* ZrAl2Sn (space group I4/mmm), (112) surface: ML-r2SCAN work function Φ 4.17 eV